Estimated by a model fitted to DFT

wurtzite AlN (P63mc), interstitial Al next to interstitial Ni; estimated hybrid DFT (HSE06); binding energy of the complex (energy released on pairing) for (Al_i–Ni_i)^+3 from Al_i^+3 + Ni_i^0 0.56 eV
ZrHfO4 (Pc, #7), Mn_Zr–P_O pair, ordered mixed crystal; ML-hybrid DFT (HSE06); binding energy of the complex (energy released on pairing) for (Mn_Zr–P_O)^+4 from Mn_Zr^-1 + P_O^+5 2.94 eV
4H-SiC, Ge_Si–Se_Si pair; ML-hybrid DFT (HSE06); binding energy of the complex (energy released on pairing) for Fermi energy at mid-gap -0.02 eV